Estimates, from a fitted model

Columns: ML-estimated electrical resistivity [μΩ cm]; ML-estimated point of fusion [K]
TbGeSi: 48 1526
YbAsPd2 (Fm-3m): 100 1514
ZrMnInC: 100 1697
VGePb (F-43m): 190 1082
AuGa2Sr: 40 1114
Gd3Zn3Sn2: 80 1521
Mo2In2Co: 55 1382
Na1.62Li0.18Mo6Se6: 120 1259
Ca3CoC: 90 1142
SrHf3Se4: 120 2149
Pr(C3Ru)4: 130 1899
Nd(GaIr)2: 45 1805
Ho2MgSi2: 52 1933
GePt3: 140 1450
Ca3Ir4Pb13: 100 990
H2Mo3N: 33 1519
SrVSe3: 470 1294
ZrNiSi: 190 2034
GdCo3B: 80 1652
Zr3S2 (C2/m): 90 2075
Cu0.9Fe0.1Pt5: 20 1598
As5Rh12: 90 1545
YbGe2Co (Amm2): 65 1404
Cu4Ru: 31 1230
Nd5S6: 150 2212
Cs24Si136: 110 1217
Pd3W4: 29 2100
La3Ni2B2Br0.0876N2.8324: 70 1801
TlOs2O6: 350 1417
EuNi3Si: 78 1405
Mo3N2: 51 2082
Co11Si8: 54 1502